Estimates, from a fitted model

compound | ML-estimated bandgap [eV]
K₀.₄₆Rb₀.₅₄NdO₂: 4.86
Sr₂Ag₃P₃N₂O₈: 3.33
Sr₀.₇Mg₀.₃O: 5.57
Cd₂YInSe₅: 1.91
Yb₂Pr₂Mn₃Fe₆O₁₈: 1.45
In₀.₈B₀.₂Sb: 0.26
Li₂NiSi₃O₈: 5.14
Na₂Ga₂SiS₆: 3.64
CaSe3: 1.47
Ag2CdSiTe4: 1.43
Li₃HoSi₂O₇: 7.07
Ca₂FeOsS₆: 0.49
In₂Sb₃Te₇I: 0.73
Cs₂WO₂Br₄: 2.62
NbCu3O4: 1.80
Pnma SbPS3: 2.19
La₄Ti₂Nb₂Zn₂O₁₇: 3.34
SbP₂F₉: 5.70
SrAg₂SnS₄: 1.59
RbHo₂SbS₇ (#15): 2.13
SiSb₀.₈₅Bi₀.₁₅S₃: 1.69
CdH₆C₀.₂₂B₁.₇₈S₇: 3.46
Sb2Mn4O9: 2.71
Sm₂Gd₃Ga₃Te₃O₂₁: 4.34
Ni₀.₉₆Ca₀.₀₄O₂: 0.94
FePCl6SeO5: 2.31
Ag₂SnHgS₄: 1.38
Sn₆Te₃H₁₈Br₇Cl: 2.63
Nb2PtS6: 0.76
KYMgSe₃: 3.01
SnS₀.₈₆Se₀.₁₄: 1.06
ZnCdGeS₄: 3.06